Machine-learning estimates, not calculations

crystal & symmetry & case & theory & remark & result \\
\hline
c-diindium trioxide & - & Li$_{\mathrm{In}}$-O$_{\mathrm{i}}$ pair & ML-predicted HSE06 hybrid DFT & shallow levels aren't counted & donor level (0/+) above E$_{v}$ 0.75 eV \\
hexagonal gallium mononitride & - & Cd$_{\mathrm{Ga}}$-Na$_{\mathrm{Ga}}$ pair & ML-HSE06 hybrid DFT & shallow levels aren't counted & acceptor level (-/0) above E$_{v}$ 0.76 eV \\
β-trisilicon tetranitride & - & Ge$_{\mathrm{Si}}$-Zr$_{\mathrm{Si}}$ pair & ML-predicted HSE06 hybrid DFT & shallow levels aren't counted & transition level (2-/0) above E$_{v}$ 4.39 eV \\
4H-carborundum & - & Re$_{\mathrm{Si}}$-Si$_{\mathrm{C}}$ pair & surrogate HSE06 hybrid DFT & shallow levels aren't counted & donor level (0/+) above E$_{v}$ 1.99 eV \\
monoclinic hafnium(IV) oxide & - & Fe$_{\mathrm{Hf}}$-Mg$_{\mathrm{Hf}}$ pair & surrogate HSE06 hybrid DFT & shallow levels aren't counted & transition level (3-/-) above E$_{v}$ 1.8 eV \\
θ-Al2O3 & C2/m & Hf on Al's site next to interstitial Fe & estimated HSE06 hybrid DFT & shallow levels aren't counted & transition level (3+/4+) above E$_{v}$ 0.27 eV \\
hexagonal boron nitride & - & C$_{\mathrm{N}}$-Co$_{\mathrm{i}}$ pair & ML-estimated HSE06 hybrid DFT & shallow levels aren't counted & donor level (0/+) above E$_{v}$ 2.62 eV \\
A-type lanthanum sesquioxide & - & B$_{\mathrm{La}}$-v$_{\mathrm{O}}$ pair & estimated HSE06 hybrid DFT & shallow levels aren't counted & triple donor level (2+/3+) above E$_{v}$ 0.64 eV \\